Machine-learning estimates, not calculations

- α-Al2O3, arsenic atom occupying an oxygen site next to chlorine at an oxygen site: ML-estimated HSE06 fixed-charge binding energy for As_O(+5) + Cl_O(+1) → As_O–Cl_O(+6) -1.17 eV